Estimated by a model fitted to DFT

{"compound": "δ-NbN(100) with a tetragonal NbPd3(001) overlayer", "method": "surrogate r2SCAN+rVV10", "work of separation [J/m^2]": 3.1}